Predictions of a model fitted to DFT for possibly hypothetical materials (not calculations):

Within ML-r2SCAN, YbHf3Si7PtRh3 (P3m1) is found to have an elastic shear modulus of 66 GPa. Within ML-r2SCAN, Y3Sb2Se (Immm, #71) is found to have an elastic shear modulus of 44 GPa. CsYZnO3 (Cmcm) was studied in ML-r2SCAN, where its elastic shear modulus equals 32 GPa. Within ML-r2SCAN, Ag3In18Cd6Al2Mg4 (P1, #1) is found to have an elastic shear modulus of 13 GPa.